Machine-learning estimates for real and hypothetical materials (not calculations)

When KLaCdS3 (P-4) (at 300 K) is calculated with ML-r2SCAN+rVV10, the volumetric heat capacity at constant volume is 1.45 MJ/(m³ K).